ML-r2SCAN gives Nb₄LiGa in Cmmm, no. 65 a B_0 of 134 GPa.
ML-HSE06 + SOC gives In0.875Ga0.125As/In0.8125Ga0.1875As0.8125P0.1875 on InP(001) (remark: this method failed a lab check) a conduction band offset E_c(In₀.₈₁₂₅Ga₀.₁₈₇₅As₀.₈₁₂₅P₀.₁₈₇₅) − E_c(In₀.₈₇₅Ga₀.₁₂₅As) of 0.11 eV.